ML estimates for materials that may not exist (not calculations):

ML-r²SCAN gives tetragonal ZnSc2Se4 in P-42m an elastic constant (C11) of 96 GPa.
ML-r²SCAN gives orthorhombic LaAsSe in Pnma an elastic constant (C11) of 122 GPa.
ML-r²SCAN+rVV10 gives Zr2MgSe in Cmcm an elastic constant (C11) of 146 GPa.
ML-r²SCAN predicts that orthorhombic Pd3RhTe2 in Ibam has an elastic constant (C11) of 161 GPa.
ML-r²SCAN gives tetragonal NaMnOSe in P4/nmm an elastic constant (C11) of 117 GPa.
ML-r²SCAN gives cubic ReRu12 in Im-3 an elastic constant (C11) of 609 GPa.
ML-r²SCAN predicts that Ba4Ir3C5 in Cmmm has an elastic constant (C11) of 125 GPa.
ML-r²SCAN+rVV10 predicts that monoclinic C6O2F4 in P2_1/c has an elastic constant (C11) of 21 GPa.
ML-r²SCAN gives orthorhombic Th3Fe2Si3 in Cmcm an elastic constant (C11) of 177 GPa.
ML-r²SCAN predicts that trigonal Sr16Y7GeAs7O45 in P3m1 has an elastic constant (C11) of 206 GPa.
ML-r²SCAN gives tetragonal SmNiZnGe2 in P4/nmm an elastic constant (C11) of 181 GPa.
ML-r²SCAN gives Pd2AuZn in P21/m an elastic constant (C11) of 224 GPa.
ML-r²SCAN+U predicts that triclinic Sr2Fe3HP6O22 in P-1 has an elastic constant (C11) of 141 GPa.
ML-r²SCAN predicts that HfNiAgIn in Pca21 has an elastic constant (C11) of 192 GPa.
ML-r²SCAN gives orthorhombic LaTa2InGa4Sn in Cmcm an elastic constant (C11) of 187 GPa.
ML-r²SCAN+U predicts that TlCoRuF6 in P-31c has an elastic constant (C11) of 80 GPa.
ML-r²SCAN gives La2Ir4Ge3Si in Immm an elastic constant (C11) of 250 GPa.
ML-r²SCAN gives cubic Mg3Rh3Si8 in F-43m an elastic constant (C11) of 194 GPa.
ML-r²SCAN predicts that tetragonal ZrPd9Cu2 in P4/mmm has an elastic constant (C11) of 219 GPa.
ML-r²SCAN predicts that orthorhombic HfPd5 in Cmmm has an elastic constant (C11) of 252 GPa.
ML-r²SCAN predicts that rhombohedral Sm2Zr2O7 in R-3m has an elastic constant (C11) of 320 GPa.
ML-r²SCAN predicts that rhombohedral Ba2Mg3Zn2Ga3 in R3m has an elastic constant (C11) of 77 GPa.
ML-r²SCAN gives tetragonal MgScGa2Fe2Rh2C2 in P4/mmm an elastic constant (C11) of 309 GPa.
ML-r²SCAN predicts that monoclinic Ag5Sn2Ge4As2Au5 in C2 has an elastic constant (C11) of 106 GPa.